Crystal; Space group; Theory; ρ(300 K) [μΩ cm]
Pb4Sn8Cu2Cd; No. 51; ML-r²SCAN; 48
Ni8Mg5H10; No. 25; ML-PBEsol with spin–orbit coupling; 15
HfTh2Ti3C2N2; P4/n; ML-PBEsol with spin–orbit coupling; 35
Co2Fe3Ga6Mn9; No. 166; ML-PBEsol with spin–orbit coupling; 75
Pt2Ir3P2; No. 63; ML-r²SCAN; 28
FeGa2; Fddd; ML-PBEsol; 90
Sr4Bi2N; I4/mmm; ML-r²SCAN; 87
Fe2Ra3O7; No. 166; ML-PBEsol; 118
In2YCa3; No. 26; ML-r²SCAN; 120
SiAg3In2; No. 63; ML-PBEsol; 18
BiNd8Na24As7; No. 176; ML-PBEsol; 61
CoTbGe2; No. 63; ML-r²SCAN; 26
CdY5Ge4; No. 87; ML-r²SCAN; 70
ThZr2Fe9; R-3m; ML-r²SCAN; 40
FeHfSb; No. 216; ML-r²SCAN; 39
RhHo2As2; No. 194; ML-r²SCAN; 64
Pd6AgZn2; Fmmm; ML-r²SCAN; 4.4
Mo3N2; C2/m; ML-r²SCAN; 50
Ga5Y3Sr3Si7; No. 38; ML-r²SCAN; 61
Sn4Rh2Mg; No. 166; ML-PBEsol with spin–orbit coupling; 20
Ag10Ga5Se12S6; No. 107; ML-r²SCAN; 128
InTi2C MAX phase; -; ML-PBEsol with spin–orbit coupling; 12
CoBiSi2; No. 63; ML-r²SCAN; 27
Al2Fe3Ti; No. 123; ML-PBEsol; 31